Estimates from a network trained on simulations for materials that may not exist:

compound  symmetry  system  method  surface energy [J/m2]
(121) Zn2SiS4 surface  I-4  -  ML-r2SCAN+rVV10  0.8
(100) CaAgAl4 surface  F-43m  -  ML-DFT (r2SCAN)  0.9
Sr9Mo8Co2  R3  (11-20) surface  ML-DFT (r2SCAN)  0.5
Cs2TiCd3In2Ag2S10  P-1  (1-10) surface  ML-DFT (r2SCAN)  0.3
(31-2) KLiMn2Si4O12 surface  C2/m  -  ML-DFT (r2SCAN)  0.7
(331) VTaTc2 surface  Fm-3m  -  ML-DFT (r2SCAN)  3.4
(-111) Rh2Cu13 surface  P-1  -  ML-DFT (r2SCAN)  1.6
(001) NpCuHfTe4 surface  P4_122  -  ML-DFT (r2SCAN)  0.4